# Properties predicted by machine learning for real and hypothetical materials

[ML-r²SCAN] Sc3Mn on amorphous ZrO2 (remark: a learned potential made the glass): unrelaxed work of separation = 4.60 J/m²